Machine-learning estimates, not calculations

Q: What does ML-estimated r2SCAN+rVV10 give for tetragonal NbP(101) on orthorhombic Ti6Ge5(011)?
A: The work of separation is 3.5 J/m².

Task: estimate the ML-estimated r2SCAN+rVV10 result for cubic Pd3Sn(110) on orthorhombic ScSi(111).
Answer: work of separation 3.2 J/m²

Q: What does ML-estimated r2SCAN+rVV10 give for cubic PdCu3(100) on orthorhombic Sr2Ge(001) (remark: this method failed a lab check: work of separation)?
A: The work of separation is 2 J/m².

Task: estimate the ML-estimated r2SCAN+rVV10 result for rhombohedral Al2O3(01-12) on orthorhombic Sr2Ge(100).
Answer: work of separation 1 J/m²

Task: estimate the ML-estimated r2SCAN+rVV10 result for the Cu3Au(111)–YVO4(110) interface (remark: this method failed a lab check: a work of adhesion's change between two substrates).
Answer: work of separation 0.7 J/m²

Task: estimate the ML-estimated r2SCAN+rVV10 result for orthorhombic HfSi2(010) on MoSi2-type TaNi2(112).
Answer: work of separation 4.7 J/m²

Q: What does ML-estimated r2SCAN+rVV10 give for tetragonal Ta2B(001) on tetragonal ThOS(001) (remark: this method failed a lab check: work of separation)?
A: The work of separation is 2.6 J/m².

Q: What does ML-estimated r2SCAN+rVV10 give for trigonal ZrS2(0001) on monoclinic PbTi3O7(001)?
A: The work of separation is 0.4 J/m².

Task: estimate the ML-estimated r2SCAN+rVV10 result for R-3c LaCuO3(11-20) on I4/mmm VNi3(101).
Answer: work of separation 5 J/m²

Q: What does ML-estimated r2SCAN+rVV10 give for AlB2-type ThNi2(10-10) on monoclinic Pt5Se4(001)?
A: The work of separation is 2.7 J/m².

Q: What does ML-estimated r2SCAN+rVV10 give for trigonal CaI2(0001) on scheelite CaWO4(112)?
A: The work of separation is 0.2 J/m².

Q: What does ML-estimated r2SCAN+rVV10 give for orthorhombic W2C(111) on cubic MgTe2(100) (remark: this method failed a lab check: work of separation)?
A: The work of separation is 2.1 J/m².

Q: What does ML-estimated r2SCAN+rVV10 give for cubic MgAu(111) on hexagonal Sm(0001)?
A: The work of separation is 2.4 J/m².

Task: estimate the ML-estimated r2SCAN+rVV10 result for P-3m1 TiSe2(0001) on Fm-3m BaF2(110) (remark: this method failed a lab check: work of separation).
Answer: work of separation 0.3 J/m²

Task: estimate the ML-estimated r2SCAN+rVV10 result for cubic CoSi2(110) on cubic HfC(100).
Answer: work of separation 2.4 J/m²

Q: What does ML-estimated r2SCAN+rVV10 give for cubic TmMg(110) on GaSe(0001) (P6_3/mmc) (remark: this method failed a lab check: work of separation)?
A: The work of separation is 1.2 J/m².

Task: estimate the ML-estimated r2SCAN+rVV10 result for β-Ta2N(11-2-1) on zircon-type CaCrO4(101) (remark: this method failed a lab check: work of separation).
Answer: work of separation 2.6 J/m²

Task: estimate the ML-estimated r2SCAN+rVV10 result for F-43m TmNiSb(110) on P42/mnm SnO2(110).
Answer: work of separation 1.9 J/m²

Task: estimate the ML-estimated r2SCAN+rVV10 result for Pm-3m YbHg(110) on P63/mmc Ti2InN(10-10).
Answer: work of separation 1.6 J/m²

Q: What does ML-estimated r2SCAN+rVV10 give for fcc Pb(100) on spinel MgSc2S4(100) (remark: this method failed a lab check: work of separation)?
A: The work of separation is 0.5 J/m².

Q: What does ML-estimated r2SCAN+rVV10 give for anti-ThCr2Si2-type Gd2BiO2(001) on orthorhombic In4Se3(010) (remark: this method failed a lab check: work of separation)?
A: The work of separation is 1.3 J/m².

Task: estimate the ML-estimated r2SCAN+rVV10 result for cubic Xe(111) on orthorhombic Ag2O3(010).
Answer: work of separation 0.3 J/m²

Task: estimate the ML-estimated r2SCAN+rVV10 result for orthorhombic CuTe(001) on orthorhombic ZrPtGe(001).
Answer: work of separation 1.4 J/m²

Task: estimate the ML-estimated r2SCAN+rVV10 result for cubic ScSe(100) on tetragonal CoGa3(100).
Answer: work of separation 1.4 J/m²

Task: estimate the ML-estimated r2SCAN+rVV10 result for tetragonal CuAl2(211) on PbFCl-type BaHCl(001) (remark: this method failed a lab check: work of separation).
Answer: work of separation 0.4 J/m²

Task: estimate the ML-estimated r2SCAN+rVV10 result for Im-3m Mo(100) on P63/mmc Sm(0001).
Answer: work of separation 3.6 J/m²

Q: What does ML-estimated r2SCAN+rVV10 give for hexagonal SrPd5(10-10) on hexagonal V2AlC(0001)?
A: The work of separation is 4.6 J/m².

Q: What does ML-estimated r2SCAN+rVV10 give for tetragonal MoSi2(110) on orthorhombic Cu2SnTe3(101)?
A: The work of separation is 1.6 J/m².

Task: estimate the ML-estimated r2SCAN+rVV10 result for hexagonal Ti2GaC(0001) on orthorhombic CaZrO3(100) (remark: this method failed a lab check: work of separation).
Answer: work of separation 2.6 J/m²

Task: estimate the ML-estimated r2SCAN+rVV10 result for Pm-3m YPt3(111) on P63/mmc BN(0001) (remark: this method failed a lab check: work of separation).
Answer: work of separation 0.5 J/m²

Q: What does ML-estimated r2SCAN+rVV10 give for hexagonal Ti(10-10) on rhombohedral RbHoS2(10-14) (remark: this method failed a lab check: work of separation)?
A: The work of separation is 1.7 J/m².

Task: estimate the ML-estimated r2SCAN+rVV10 result for P-3m1 Ni2In3(10-10) on Pm-3m HoHg(111).
Answer: work of separation 2.8 J/m²